Estimates from a network trained on simulations for known or invented materials (not calculations)

LiCrO4F [C2/m, #12]
functional: ML-hybrid DFT (HSE06)
predicted band gap: 3.29 eV